Estimates for ideal, clean interfaces

[ML-predicted r2SCAN+rVV10] Fm-3m Rh(110) with a Pm-3m LaSn3(100) overlayer: ideal work of separation = 3.77 J/m2
[ML-predicted r2SCAN+rVV10] Pm-3n V3Si(100) on Fm-3m NdTe(100): ideal work of separation = 2.58 J/m2
[ML-predicted r2SCAN+rVV10] I41/amd ThSiO4(110) with a Cmcm VB(010) overlayer (remark: this method failed a lab check: work of separation): ideal work of separation = 1.78 J/m2
[ML-predicted r2SCAN+rVV10] Cmc21 Zn2PN3(100) with a P63/mmc WS2(0001) overlayer: ideal work of separation = 0.43 J/m2
[ML-predicted r2SCAN+rVV10] P4/nmm LaOF(001) with an I41/amd Sn(110) overlayer (remark: this method failed a lab check: work of separation): ideal work of separation = 0.6 J/m2
[ML-predicted r2SCAN+rVV10] Pnma Pt2Ge3(201) with a P-3m1 ZrTe2(0001) overlayer: ideal work of separation = 0.61 J/m2
[ML-predicted r2SCAN+rVV10] I4/mcm Hf2Ge(211) on C2/c CaGa4O7(110) (remark: this method failed a lab check: work of separation): ideal work of separation = 2.28 J/m2
[ML-predicted r2SCAN+rVV10] P6/mmm CoSn(0001) with a Fm-3m Al(100) overlayer: ideal work of separation = 3.59 J/m2
[ML-predicted r2SCAN+rVV10] Os(0001) coating on MgTiO3(0001) (remark: this method failed a lab check: a work of adhesion's change between two substrates): ideal work of separation = 0.91 J/m2
[ML-predicted r2SCAN+rVV10] I4/mcm Zr2Ni(101) with an I-4 Ni3P(110) overlayer: ideal work of separation = 3.73 J/m2
[ML-predicted r2SCAN+rVV10] Pnma PtGe(001) on Pnma IrGe(011): ideal work of separation = 3.11 J/m2
[ML-predicted r2SCAN+rVV10] P63/mmc LiO(0001) with a Pm-3m TiRe(100) overlayer (remark: this method failed a lab check: work of separation): ideal work of separation = 7.21 J/m2
[ML-predicted r2SCAN+rVV10] Fm-3m CaSe(100) with a P4/mmm TiAlN2(110) [rock salt (100)] overlayer (remark: this method failed a lab check: work of separation): ideal work of separation = 0.61 J/m2
[ML-predicted r2SCAN+rVV10] F-43m SiC(111)B with a Fm-3m DyH2(111) overlayer (remark: this method failed a lab check: work of separation): ideal work of separation = 3.23 J/m2
[ML-predicted r2SCAN+rVV10] Pm-3n Nb3Pt(110) with an Imm2 Cu2SnTe3(010) overlayer: ideal work of separation = 2.89 J/m2
[ML-predicted r2SCAN+rVV10] Fm-3m SnF3(100) with a Pbcn FeAl3Si2(100) overlayer (remark: this method failed a lab check: work of separation): ideal work of separation = 0.96 J/m2